Q: What does ML-HSE06 hybrid DFT give for a Mg(Be) center in CsBe₄As₃ (R-3m) (remark: further charges may be stable)?
A: The transition level above valence band (0/-1) is 1.30 eV.

Q: What does ML-r2SCAN meta-GGA give for a (0 2 1)-oriented surface of Nb₂AuB₂ (Cmmm)?
A: The work function is 4.43 eV.

Task: estimate the ML-r2SCAN, quasi-harmonic to first order result for NdY₃Mo₄C₈ (Pmm2).
Answer: mean linear thermal expansion at 300 K by r2SCAN 6.6 10⁻⁶/K

Task: estimate the ML-r2SCAN meta-GGA result for ordered Hf₀.₂Zr₀.₈Zn (P4/mmm).
Answer: predicted band gap 0.00 eV